Estimates, from a fitted model

For each compound: ML-estimated enthalpy of formation from the elements [eV/atom]; ML-estimated thermal conductivity [W/(m K)]; ML-estimated shear modulus [GPa]; ML-estimated Young's modulus [GPa]
CsDyI4 = -1.68 0.428 6.1 16
Tb2Ho2Fe2O9 = -3.18 3.93 71 180
EuBi2 (space group Cmcm) = -0.74 8.5 19.5 50
Sr2AsCl = -1.92 2.11 21.8 53
CdW3 = 0.22 27.1 107 280
Na2LiB3WO9 = -2.42 2.27 27.9 69
HO3 (space group I4/mcm) = -0.01 2.69 7.8 19
Cs4LaW2Cl15 = -1.84 0.74 7.6 19
LiCdN = -0.21 9.2 62 150
KAl3O5 = -3.23 4.34 53 130
Sr(HO)2 = -2.01 8.1 19.6 48
LiNaO = -1.74 6.3 41.5 100
Na6ZnTe3WO16 = -1.78 1.77 39.8 100
BaCl6 = -1.29 0.72 5.7 15
KNi2AsO5 = -1.60 3.90 41.1 100
LaIn2 = -0.58 8.8 33.2 80
NbGe = -0.48 15.6 90 230
Mg5P3H = -0.70 3.93 37.0 90
Zn3SeS2 = -1.00 8.0 31.8 90
Sr0.99Na0.01S = -2.45 8.3 34.5 80
Ba2H8PtO8 = -1.50 1.28 19.1 50
BaHf9Pt8 = -1.01 11.0 52 140
Cr0.83Fe1.17O3 = -2.01 8.9 85 230
La6Sm2Mn2Co3O19 = -3.02 1.92 64 160